Machine-learning estimates for materials that may not exist (not calculations).

VCr2Tl3CsCl12 (P1) | ML-DFT-r2SCAN | volume magnetization μ0M: 0.120 T
IrTb5Te4 (I4/m) | ML-r2SCAN+rVV10 (remark: 4f moments left out) | volume magnetization μ0M: 0.018 T
AgNi2Fe2 (P63/mmc) | ML-DFT-r2SCAN | volume magnetization μ0M: 1.334 T
NiCu8Mg7O16 (Fmm2) | ML-r2SCAN+U | volume magnetization μ0M: 0.007 T